Values estimated by a neural network for possibly hypothetical materials

Crystal & Symmetry & Method & Optical reflectivity R at 650 nm [%] \\
\hline
Ni$_3$Al$_2$Se$_2$ & R$\bar{3}$m & ML-r2SCAN & 44 \\
Ca2Sc18U3Si20 & P6/mmm & ML-r2SCAN & 50 \\
LaMgPt$_6$ & Pmm2 & ML-r2SCAN & 61 \\
Y$_{10}$Sc$_3$Te$_8$Se$_8$ & P4mm & ML-r²SCAN+rVV10 & 18 \\
MnCoRuGe & F$\bar{4}$3m & ML-r2SCAN & 48 \\
La2Ir3MnAl4 & P-4m2 & ML-r2SCAN & 55 \\
BaLaRh & P4/nmm & ML-r2SCAN & 46 \\
Nb2Ir & Pnma & ML-r2SCAN & 63 \\
Mg$_2$Zr$_2$ZnAgAu$_2$ & P$\bar{4}$m2 & ML-r2SCAN & 52 \\
SrIn$_4$Al$_2$ & I4/mmm & ML-r2SCAN & 73 \\
Cs4SrBi3O12 & Im-3m & ML-r2SCAN & 9 \\
Rh$_3$Al & P4/mmm & ML-r2SCAN & 70 \\
La$_3$Y$_3$Ga$_6$Fe$_4$Co$_3$Au$_3$ & R3m & ML-r2SCAN & 55 \\
SnIrAl$_2$ & P4/mmm & ML-r2SCAN & 62 \\
Ag$_3$ZnMn$_4$ & Pmm2 & ML-r2SCAN & 59 \\
Y$_3$ZrN & Pmmm & ML-r2SCAN & 50 \\
Ag$_2$BiSe$_2$Te & P6$_3$/mmc & ML-r²SCAN+rVV10 & 43 \\
Cs$_2$EuGd$_3$Ta$_4$S$_{12}$ & Pmmn & ML-r2SCAN & 25 \\
BaCaAs$_2$ & Cm & ML-r²SCAN+rVV10 & 31 \\
Sc$_7$Fe$_{23}$As$_3$Au$_5$ & Cmcm & ML-r2SCAN & 56 \\
Sr3MgCu3 & P4/mbm & ML-r2SCAN & 70 \\
Ca2Bi4Sb3Au7 & Cmcm & ML-r²SCAN+rVV10 & 63 \\
MoCoP & Pnma & ML-r2SCAN & 56 \\
ScZnCr$_2$O & P4/mmm & ML-r2SCAN & 51 \\